formula & space group & case & method & remark & Ec − ε(+1/0) [eV] \\
\hline
silicon disulfide & P-3m1 & substitutional F impurity at the S site & ML-r²SCAN+rVV10 with HSE06 band edges & further charges may be stable & 0.25 \\
CoF3 & R-3c & interstitial F & ML-DD-RSH-CAM & further charges may be stable & 3.85 \\
tellurium & P3_121 & H interstitial & ML-hybrid DFT (HSE06) & further charges may be stable & 0.05 \\
YWN3 & P2_1/m & H interstitial & ML-hybrid DFT (HSE06) & further charges may be stable & 0.04 \\
NaBe2GaSe4 & I-42m & substitutional La impurity at the Na site & ML-hybrid DFT (HSE06) & further charges may be stable & 0.69 \\
Be2CdBr4 & I4_1/a & Be on the Cd site & ML-r²SCAN with HSE06 band edges & further charges may be stable & 3.60 \\
Bi25GdO39 & Ima2 & Ni on Gd's site & ML-hybrid DFT (HSE06) & further charges may be stable & 2.82 \\
AgCd2AlSe4 & I-42m & substitutional Ir impurity at the Ag site & ML-hybrid DFT (HSE06) & further charges may be stable & 0.72 \\
CuZn2GaSe4 & I-42m & substitutional Ni impurity at the Cu site & ML-r²SCAN with HSE06 band edges & further charges may be stable & 1.05 \\
BP & F-43m & O on P's site & ML-DD-RSH-CAM & further charges may be stable & 1.54 \\
ordered Sr0.5Ca1.5Si3N5 & Pmna & substitutional Pb impurity at the N site & ML-hybrid DFT (HSE06) & further charges may be stable & 2.23 \\
wurtz-stannite Cu2HgSiSe4 & - & substitutional Mg impurity at the Cu site & ML-DD-RSH-CAM & further charges may be stable & 0.06 \\